Formula  Functional  Dens. [g/cm³]
La0.56Al0.37Si0.07O1.53 glass  an ML model of a learned potential  4.96
amorphous Al53Si26Mg15Ti6 oxide  an ML model of a learned potential  2.72
amorphous Y40Si35La25 oxynitride with 22% N  an ML model of a learned potential  4.81
Y0.6Sc0.4Ox glass  an ML model of a learned potential  4.52
amorphous Ge23Si6S71  an ML model of a learned potential  2.14
Te0.44Fe0.33Se0.23 glass  an ML model of a learned potential  4.94
Si0.35Se0.34Ge0.28S0.03 glass  an ML model of a learned potential  3.83
Se0.39As0.26Ge0.24Si0.11 glass  an ML model of a learned potential  4.22
Ga0.86Si0.14O1.57 glass  an ML model of a learned potential  3.95
amorphous Si5As5Se70Te20  an ML model of a learned potential  4.39
silicon lanthanum titanium oxynitride glass (Si0.65La0.3Ti0.05O0.925N0.617)  an ML model of a learned potential  4.10
Te0.52As0.31Se0.17 glass  an ML model of a learned potential  5.21